Surrogate-model predictions

| Compound | Theory | Remark | Work of separation [J/m²] |
|---|---|---|---|
| SnO2 (110) (P42/mnm) with a Cr (100) (Im-3m) overlayer | surrogate r²SCAN+rVV10 | this method failed a lab check: work of separation | 2.43 |
| P4/mbm Nb3Si2(100) on P6/mmm VB2(10-12) | surrogate r²SCAN+rVV10 | - | 4.16 |
| MoO2 (100) (P42/mnm) with a Ni3Si (111) (Pm-3m) overlayer | surrogate r²SCAN+rVV10 | - | 1.28 |
| P21/m TaSe3(10-2) on R-3 Mo3Te4(01-12) | surrogate r²SCAN+rVV10 | - | 0.34 |
| Na (100) (Im-3m) with an AuSn (10-11) (P63/mmc) overlayer | surrogate r²SCAN+rVV10 | - | 1.53 |
| TiRe (100) (Pm-3m) with a BaNb7O9 (001) (P4/mmm) overlayer | surrogate r²SCAN+rVV10 | - | 2.06 |
| HfO2 (110) (Fm-3m) with a Rb2SnCl6 (110) (Fm-3m) overlayer | surrogate r²SCAN+rVV10 | - | 0.43 |
| P63/mmc Hf(0001) on P-3m1 CaCd2Sb2(01-11) | surrogate r²SCAN+rVV10 | this method failed a lab check: work of separation | 2.01 |
| AgMg(110) on HfO2(100) (polar orthorhombic hafnia structure) | surrogate r²SCAN+rVV10 | this method failed a lab check: a work of adhesion's change between two substrates | 1.02 |
| IrO2 (101) (P42/mnm) with an Ir3Si (101) (I4/mcm) overlayer | surrogate r²SCAN+rVV10 | - | 3.39 |
| Ca (001) deposited on LiF (001) | surrogate r²SCAN+rVV10 | this method failed a lab check: a work of adhesion's change between two substrates | 0.28 |
| RbCl (100) (Fm-3m) with a Sr2Nb5O9 (001) (P4/mmm) overlayer | surrogate r²SCAN+rVV10 | this method failed a lab check: work of separation | 0.5 |